ML-r²SCAN gives RhPdZnSn in I$\bar{4}$m2, no. 119 a largest principal value of ω$_{p}$ of 7.69 eV.
ML-r2SCAN+rVV10 gives Ca$_{8}$IrCo$_{3}$Se$_{4}$ in R$\bar{3}$m, no. 166 a largest principal value of ω$_{p}$ of 0.96 eV.
ML-r²SCAN predicts that La$_{8}$Ta$_{2}$Al in C2/m, no. 12 has a largest principal value of ω$_{p}$ of 2.71 eV.
ML-r²SCAN predicts that Ti$_{5}$SnSb$_{3}$ in P6$_{3}$/mcm, no. 193 has a largest principal value of ω$_{p}$ of 2.55 eV.
ML-r²SCAN predicts that Sr$_{4}$Mg$_{2}$GaAs$_{3}$Rh$_{8}$ in P4/mmm, no. 123 has a largest principal value of ω$_{p}$ of 3.28 eV.
ML-r²SCAN predicts that La$_{2}$Mg$_{15}$In$_{2}$ in R$\bar{3}$m, no. 166 has a largest principal value of ω$_{p}$ of 3.30 eV.
ML-r²SCAN gives CoRh$_{3}$In$_{4}$ in P4/mmm, no. 123 a largest principal value of ω$_{p}$ of 4.05 eV.
ML-r²SCAN predicts that Sr$_{3}$Y$_{2}$Zn$_{2}$Pt in P4/nmm, no. 129 has a largest principal value of ω$_{p}$ of 3.31 eV.
ML-r²SCAN gives Y$_{6}$As$_{3}$TeS$_{2}$ in C2/m, no. 12 a largest principal value of ω$_{p}$ of 4.41 eV.
ML-r²SCAN predicts that LaPd4Al in Cmmm has a largest principal value of ω$_{p}$ of 5.06 eV.
ML-r²SCAN gives RuBe$_{2}$ in P6$_{3}$/mmc, no. 194 a largest principal value of ω$_{p}$ of 4.79 eV.
ML-r²SCAN gives LaTi$_{4}$S$_{8}$ in R$\bar{3}$m, no. 166 a largest principal value of ω$_{p}$ of 2.92 eV.
ML-r²SCAN gives ScMgN in P-6m2 a largest principal value of ω$_{p}$ of 3.86 eV.
ML-r²SCAN gives Ni$_{2}$Zn in Cm, no. 8 a largest principal value of ω$_{p}$ of 5.25 eV.
ML-r²SCAN gives La$_{7}$O$_{12}$ in R$\bar{3}$, no. 148 a largest principal value of ω$_{p}$ of 0.70 eV.
ML-r²SCAN gives Er$_{5}$Ge$_{3}$C in P6$_{3}$/mcm, no. 193 a largest principal value of ω$_{p}$ of 3.03 eV.
ML-r²SCAN gives TcAg$_{2}$Zn in R$\bar{3}$m, no. 166 a largest principal value of ω$_{p}$ of 6.23 eV.
ML-r²SCAN predicts that Y$_{3}$O$_{4}$ in I4/mmm, no. 139 has a largest principal value of ω$_{p}$ of 4.33 eV.
ML-r²SCAN gives Hf$_{3}$Co$_{2}$Ni$_{4}$Pt in P2/m, no. 10 a largest principal value of ω$_{p}$ of 2.99 eV.
ML-r²SCAN predicts that YPd$_{3}$Pt$_{2}$ in R$\bar{3}$m, no. 166 has a largest principal value of ω$_{p}$ of 4.61 eV.
ML-r2SCAN+U predicts that NiPtReO6 in P42nm has a largest principal value of ω$_{p}$ of 0.85 eV.
ML-r²SCAN predicts that ScTiAu4Al2 in I41/amd has a largest principal value of ω$_{p}$ of 4.60 eV.
ML-r²SCAN gives Ho$_{3}$Cr$_{8}$Si$_{6}$B$_{4}$ in P2$_{1}$/m, no. 11 a largest principal value of ω$_{p}$ of 1.60 eV.
ML-r²SCAN predicts that cobalt arsenide in P6$_{3}$/mmc, no. 194 has a largest principal value of ω$_{p}$ of 4.98 eV.
ML-r²SCAN predicts that La$_{2}$ZrFe$_{2}$In$_{3}$ in Amm2, no. 38 has a largest principal value of ω$_{p}$ of 2.86 eV.
ML-r²SCAN predicts that TbRh2Si2 in I4/mmm, no. 139 has a largest principal value of ω$_{p}$ of 5.29 eV.
ML-r²SCAN predicts that La$_{4}$CuRh in C2/c, no. 15 has a largest principal value of ω$_{p}$ of 2.63 eV.
ML-r²SCAN predicts that BaCe$_{2}$O$_{4}$ in Cmcm, no. 63 has a largest principal value of ω$_{p}$ of 1.36 eV.
ML-r²SCAN gives MoCr$_{3}$Ga$_{2}$C$_{2}$ in P3m1, no. 156 a largest principal value of ω$_{p}$ of 2.82 eV.
ML-r²SCAN predicts that Ti$_{6}$Pt$_{5}$Rh in Immm, no. 71 has a largest principal value of ω$_{p}$ of 5.11 eV.
ML-r²SCAN gives HgNiP in Pnma a largest principal value of ω$_{p}$ of 5.20 eV.
ML-r²SCAN predicts that Pt$_{2}$B in C2/m, no. 12 has a largest principal value of ω$_{p}$ of 6.77 eV.